# Properties predicted by machine learning for possibly hypothetical materials (not first-principles results)

crystal & space group & system & method & energy cost of swapping two nearby atoms [eV] \\
\hline
Sb$_{4}$TeY$_{5}$ & #71 & Sb and Y on each other's sites, charge: 0 & ML-DFT (r2SCAN) & 6.77 \\